Estimates, from a fitted model

Columns: ML-estimated band gap [electronvolts]; ML-estimated highest phonon frequency ω_max [cm⁻¹]; ML-estimated bulk modulus [gigapascals]; ML-estimated average atomic volume [Å³]
Cs2SnI4.22Br1.78 is 1.45 190 10.4 42.2
Ba2Eu2Co3HgO8 is 1.38 620 102 14.94
Ca2 Se4 Si1 is 2.82 440 40.0 27.1
SrS2.91RuSe0.09 is 0.48 400 75 20.0
BaSn0.16Ti0.84S3 is 0.61 400 56 23.4
Au5 K7 S6 is 2.47 370 19.3 28.9
ordered Rb0.5Li0.5H is 4.80 920 14.9 17.77
O16 S1 Ti4 Y6 is 2.83 770 162 12.35
YCsHgS3 is 3.17 340 34.2 27.7
Ir1 O7 Y3 is 0.84 740 158 12.65
Be1 Hg3 S4 is 1.53 530 66 21.7
AsNaO9Te2 is 3.52 960 57 13.49
C0.99N0.01 is 4.60 1400 376 6.12
Cs2Al2Se7 is 2.30 420 13.5 32.7
Al3 Ce1 Se6 is 2.24 410 41.8 25.1
Eu4P0.5Sb1.5O is 0.73 280 52 28.1
N1 O1 Rb1 Si1 is 5.29 1200 70 15.20
Cs1 La2 O7 Sc2 Se2 is 2.92 710 77 17.92
LaRh0.25Co0.75O3 is 0.32 660 148 11.84
Ba2 P5 Rb1 S15 [Pc] is 3.46 600 21.1 25.5
In5 Ir1 Sb8 is 0.34 210 58 28.8
Ga1 Na3 Se3 is 2.75 270 24.0 25.5
Eu0.1Sr0.9CdSiS4 is 3.02 530 47.2 23.6
Cs3Al7S12 is 4.51 560 20.8 26.7